Estimates, from a fitted model

Columns: ML-estimated enthalpy of formation [eV/atom]; ML-estimated volume modulus [GPa]; ML-estimated Debye temperature θ_D [K]
KBaCoClF$_4$ is -3.00, 38.8, 278
SbRh$_3$ is -0.33, 204, 312
Ta$_2$MoO$_8$ is -2.63, 106, 366
K$_3$NaBe$_2$Cl$_8$ is -2.08, 18.4, 234
C7Br5 is 0.21, 10.3, 160
Mn2.76Mg0.24Ga1.95 is -0.20, 100, 394
NdAlS$_2$Br$_2$ is -1.89, 27.7, 200
trisilver arsenide is 0.03, 86, 195
VAs$_{0.8051}$P$_{0.0249}$ is -0.56, 115, 402
cubic Mg$_2$N$_{11}$ (space group Pm$\bar{3}$) is 0.17, 36.6, 413
NaAu$_2$IF$_8$ is -1.49, 23.2, 163
Cr$_8$S$_7$ is -0.80, 87, 369
monoclinic HoTaS$_4$ (space group C2/c) is -1.60, 74, 256
Nd0.7O6SbSm0.3Sr2 is -2.98, 134, 440
trigonal copper diiodide (space group P$\bar{3}$m1) is -0.22, 17.2, 132
Al$_3$Ir is -0.70, 150, 389